Crystal	Symmetry	Theory	Remark	Result
Ta9Tc2Mo4Rh3	P-31m	ML-DFT-r2SCAN	-	ε_2 at 5 eV excluding the intraband (Drude) term 15.5
C12H10BrIP2	C2/c	ML-r2SCAN+rVV10 shifted to the HSE06 gap	-	refractive index n (λ → ∞) 1.96
cubic Ni7Ga	Fm-3m, no. 225	ML-DFT-r2SCAN	probably metallic, and in good metals electrons carry most of the heat	lower limit of lattice thermal conductivity 1.40 W m⁻¹ K⁻¹
MnPd3Pt2	Cmmm	ML-DFT-r2SCAN	-	mean imaginary dielectric constant ε₂ due to interband transitions at wavelengths of 800 to 2500 nm 55.5
orthorhombic Be2SiSe4	Pnma, no. 62	ML-DFT-r2SCAN	-	refractive index 2.44
alpha-CuAlCl4	-	ML-DFT-r2SCAN	-	phonon free energy at 298 K -25 meV/atom
K4VS4	P42/nmc	ML-DD-r2SCANH with spin-orbit coupling	-	smallest vertical gap relative to the band gap E_g, both from DD-r2SCANH 0.029 eV
tetragonal Ca6Mg7Zr4Sn	P-4, no. 81	ML-DFT-r2SCAN	-	elastic tensor component C33 64 GPa
tetragonal CdFeLaN6	P42nm, no. 102	ML-r2SCAN+U	-	estimated direct gap E_g^dir 0.79 eV
Pt2GaAl	P4/mmm	ML-DFT-r2SCAN	-	bulk modulus −V(∂P/∂V) 198 GPa
tetragonal La2Ti3NiGe4	P-4m2, no. 115	ML-DFT-r2SCAN	-	reflectance at a wavelength of 550 nm 48.3 %
monoclinic CsNpV2O8	C2/m, no. 12	ML-r2SCAN shifted to the HSE06 gap	-	refractive index n (λ = 589 nm) 1.92